glassy Ge₃₇P₄₀Se₁₉Te₄
functional: ML-r2SCAN+rVV10
remark: a learned potential made the glass
E-modulus: 41.8 GPa

glassy Sn₀.₆₈Ga₀.₂Hf₀.₀₇Zn₀.₀₅O₁.₈₅
functional: ML-r2SCAN+rVV10
remark: a learned potential made the glass
E-modulus: 131 GPa

amorphous Ti50Ba34Nb16 oxide
functional: ML-r2SCAN+rVV10
remark: a learned potential made the glass
E-modulus: 69 GPa

glassy Al₄₀As₂₈S₃₂
functional: ML-r2SCAN+rVV10
remark: a learned potential made the glass
E-modulus: 53 GPa

glassy Si₀.₈₁Ca₀.₁₉OxNy (N/(N+O) = 0.76)
functional: ML-r2SCAN+rVV10
remark: a learned potential made the glass
E-modulus: 170 GPa

amorphous As79Ga13Sn8 oxide
functional: ML-r2SCAN+rVV10
remark: a learned potential made the glass
E-modulus: 50.0 GPa

amorphous Pb53Bi47 oxide
functional: ML-r2SCAN+rVV10
remark: a learned potential made the glass
E-modulus: 30.5 GPa

glassy H₄₅Ni₄₃W₁₂ (2.104 g/cc)
functional: ML-r2SCAN+rVV10
remark: a learned potential made the glass
E-modulus: 136 GPa

glassy Ti₀.₆₁Al₀.₂₂Hf₀.₁₇O₁.₈₉
functional: ML-r2SCAN+rVV10
remark: a learned potential made the glass
E-modulus: 137 GPa

glassy Si₀.₈₈Sn₀.₁₂O₂
functional: ML-r2SCAN+rVV10
remark: a learned potential made the glass
E-modulus: 67 GPa

glassy Se₆₈Si₂₅Te₇
functional: ML-r2SCAN+rVV10
remark: a learned potential made the glass
E-modulus: 12.0 GPa

melt-quenched amorphous Mo₂₄Ti₁₈Zr₅₈
functional: ML-DFT (r2SCAN)
remark: a learned potential made the glass; the modulus is about 15% above a fully relaxed glass's
E-modulus: 74 GPa

glassy Ge₄₂Se₄₂Te₁₆
functional: ML-r2SCAN+rVV10
remark: a learned potential made the glass
E-modulus: 23.6 GPa

amorphous Sb86Zr14 oxide
functional: ML-r2SCAN+rVV10
remark: a learned potential made the glass
E-modulus: 82 GPa

glassy S₄₃Se₉Si₂₃Te₂₅
functional: ML-r2SCAN+rVV10
remark: a learned potential made the glass
E-modulus: 13.5 GPa

glassy Nb₀.₇₉Si₀.₁₄La₀.₀₇O₂.₃₆
functional: ML-r2SCAN+rVV10
remark: a learned potential made the glass
E-modulus: 64 GPa

amorphous Y71Zn26Sn3 oxide
functional: ML-r2SCAN+rVV10
remark: a learned potential made the glass
E-modulus: 107 GPa

melt-quenched amorphous Al₁₂Cu₇La₁₈Nb₆₃
functional: ML-DFT (r2SCAN)
remark: a learned potential made the glass; the modulus is about 15% above a fully relaxed glass's
E-modulus: 70 GPa

glassy Zn₀.₅₈Si₀.₂₄Al₀.₁₃Sn₀.₀₅O₁.₃₅₅
functional: ML-r2SCAN+rVV10
remark: a learned potential made the glass
E-modulus: 92 GPa

glassy B₁₉H₁₃O₁₂Si₅₆ (2.380 g/cc)
functional: ML-r2SCAN+rVV10
remark: a learned potential made the glass
E-modulus: 118 GPa

glassy Hf₀.₅Zr₀.₃Ca₀.₂O₁.₈
functional: ML-r2SCAN+rVV10
remark: a learned potential made the glass
E-modulus: 127 GPa

melt-quenched amorphous Co₇₁Cr₆Hf₂₃
functional: ML-DFT (r2SCAN)
remark: a learned potential made the glass; the modulus is about 15% above a fully relaxed glass's
E-modulus: 138 GPa

amorphous Si86Al14 oxynitride with 58% N
functional: ML-r2SCAN+rVV10
remark: a learned potential made the glass
E-modulus: 185 GPa

glassy Sn₀.₅₂Ga₀.₂₇Zn₀.₂₁O₁.₆₅₅
functional: ML-r2SCAN+rVV10
remark: a learned potential made the glass
E-modulus: 123 GPa